Crystal; Symmetry; Case; Theory; Remark; Result
SnAu₃Sc₄; R3̄m; -; ML-r²SCAN; -; mean atomic volume 20.4 A^3/atom
Pd₁₂Ga₃In₅Mn₂Ti₅; P4/mmm; -; ML-r²SCAN; -; lightness (L*) 76.1
Pd₂₄Ni₁₁Cu₃Co₂; Cmcm; -; ML-r²SCAN; -; normalized volume derivative of the magnetic moment, (V/M)(dM/dV) 0.30
SnSrSb; P4/nmm; -; ML-r²SCAN+rVV10; -; B 37 GPa
CoCuSO₆; P4₂nm; for T = 300 K; ML-r²SCAN+U; -; v_median of heat-carrying phonons 4.36 km/s
Pt₂MgLa₄; C2/m; -; ML-r²SCAN; -; intensity reflection coefficient at 633 nm 62.2 %
Zn₅AgAu₆; Cmmm; -; ML-r²SCAN; -; ρλ product along the least favorable axis 10.3 ×10⁻¹⁶ Ω m²
BaCa4Al5; P4/mmm; -; ML-r²SCAN; -; wavelength of the dip in R(λ) 544 nm
Au₂Pd₅P; Pbam; -; ML-r²SCAN; -; spin-orbit-corrected formation energy per atom -0.27 eV atom⁻¹
NiSV4O12; C2; -; ML-r²SCAN+U; -; stiffness matrix element C66 28.5 GPa
Ga₈Mn₄Ti₂Ce₃; C2; -; ML-r²SCAN; -; maximum atomic magnetic moment μ_max 3.77 Bohr magnetons
C₃₆H₂₉N₃O₈; P1; -; ML-r²SCAN; -; non-SOC r2SCAN band gap 2.44 eV
ordered BiBr₂.₂₅Cl₀.₇₅; Cmcm; -; ML-r²SCAN+rVV10 and r²SCAN; -; αe 3.8
Al₁₂RaO₁₉; P6₃mc; for T = 300 K; ML-r²SCAN; -; thermal diffusivity due to phonons 2.89 mm²/s
Mg9Zn2Pd6Au; P6/mmm; -; ML-r²SCAN; -; wavelength of the dip in R(λ) 458 nm
TlBiTe2; R-3m; (10-11) surface; ML-r²SCAN+rVV10; -; estimated surface gap 0.59 eV
AlGa₂InAs₄; I4̄2m; selenium interstitial (Seᵢ); ML-r²SCAN+rVV10, against HSE06's band edges; -; ionization energy of the deepest defect level, measured from the nearer band edge 0.394 eV
UMg₄ON₄; I4/m; -; ML-HSE; -; estimated minimum direct band gap 2.90 eV
Au₃Ru₇SnZr₃₅SrS₂₈; P4/mmm; -; ML-r²SCAN; -; interband part of Im ε(ω) at a photon energy of 0.5 eV 59
AlPdVTi; Pmmm; -; ML-r²SCAN; -; stiffness matrix element C11 187 GPa
CdS0.25Se0.5625Te0.1875/In0.8125Al0.1875As0.75Sb0.25 on InP(001); -; -; ML-HSE06+SOC; -; estimated bandgap of In₀.₈₁₂₅Al₀.₁₈₇₅As₀.₇₅Sb₀.₂₅ 0.476 eV
β-Ca₃N₂ (0001); -; from the bulk band edges; ML-HSE; -; electron affinity (EA) 1.19 eV
Cu₂O₃; R3̄c; -; ML-r²SCAN shifted to the HSE06 gap; -; refractive index along the c axis at 589 nm 5.03
LaSCl; Imm2; -; ML-r²SCAN and r²SCAN+rVV10; -; birefringence Δn 0.148
GdS2; P4/nmm; -; ML-r²SCAN; -; B 90 GPa
antimony(0001)/calcium carbonate (101̄4); -; -; ML-r²SCAN+rVV10; this method failed a lab check; θc 97 deg
YNa₅O₄; Immm; -; ML-r²SCAN+rVV10; -; mean atomic volume 14.5 A^3/atom
BeMnLa; P4/nmm; -; ML-r²SCAN; -; visible transmittance T_vis at a film thickness of 10 nm 24.7 %
MgCa₂Li₄Ge₂N₆; C2/m; for T = 300 K; ML-r²SCAN; -; cutoff frequency for 50% of the phonon heat transport 86.5 cm⁻¹
NbCaTe₂; P6̄m2; -; ML-r²SCAN+rVV10; -; fraction of incident sunlight absorbed by an opaque specimen 66.1 %
Ga₀.₄₃₇₅In₀.₅₆₂₅As/Mg₀.₇₅Hg₀.₂₅Se interface, (001) orientation, at the in-plane lattice constant of Hg₀.₂₅Mg₀.₇₅Se; -; -; ML-HSE06+SOC; -; estimated bandgap of Hg₀.₂₅Mg₀.₇₅Se 2.13 eV
Cu₃AgMg; P2₁/m; -; ML-r²SCAN; -; interband part of Im ε(ω) at a photon energy of 2 eV 5.02